Estimates, from a fitted model

Table. ML-estimated smallest direct gap [electronvolts].
Si$_2$Ru 1.04
CuGa$_2$GeS$_2$ 1.53
B$_{0.96}$Ga$_{0.04}$ 2.02
Na$_8$PbSe$_6$ 2.23
Cd0.93Zn0.07O 2.12
Pd(SiP)3 1.57
Mg$_2$ZrMo$_2$S$_2$O$_{16}$ 4.50
SnSe0.4S0.6 1.13